Predictions of a model fitted to DFT (not first-principles results).

Crystal; Symmetry; System; Method; Valence band maximum below the vacuum level [eV]
Cd3Se2S; No. 9; (001) surface; ML-r²SCAN; 5.92